Estimates, from a fitted model

# ML-estimated heat of formation [eV/atom]; ML-estimated Debye temperature [K]; ML-estimated bulk modulus [GPa]; ML-estimated volume per atom [Å³]; ML-estimated thermal conductivity [W/(m K)]
SnCl₄, -1.1, 130, 8, 32, 1.25
GaTe2O3F5, -2.1, 270, 34, 14.3, 1.21
Ga2GePd3, -0.58, 270, 140, 15.0, 20.4
LiCuN, -0.17, 450, 80, 10.7, 10.7
HfNi₅, -0.38, 380, 200, 12.3, 19.6
O8SW2Y2, -2.8, 360, 110, 13.7, 2.81
BaSb2F12, -2.8, 230, 22, 15.0, 1.37
InLi₃, -0.24, 260, 26, 18.6, 42.7
hexagonal Y₇Ir₃ (P6₃mc, #186), -0.66, 200, 73, 25, 1.30
MoAg₂S₄Ge, -0.45, 230, 53, 21, 0.77
Sc₄Pb, -0.42, 290, 62, 24, 5.3
NiPt4, -0.03, 270, 260, 14.3, 57
AgO₂, 0.08, 310, 79, 12.1, 13.6
Ca4Mg2B3As7, -0.69, 290, 51, 21, 2.88
Fe₃AuNi₂, -0.03, 330, 160, 12.7, 59
Be₂Si, -0.08, 960, 100, 11.7, 41.9
AgAlTe₁.₂S₀.₈, -0.61, 210, 53, 26, 0.67
Na3Ce2As3S12, -1.1, 230, 28, 24, 1.10
AgIn, -0.07, 180, 68, 20, 68
Nb3Ir7, -0.58, 400, 310, 15.0, 44.5
TiP₄O₁₂, -2.5, 490, 33, 13.3, 3.34
MgPO₃, -2.8, 600, 100, 11.5, 7.5
Y₃VS, -0.9, 270, 72, 24, 2.35
BSeCl, -0.56, 160, 11, 25, 4.05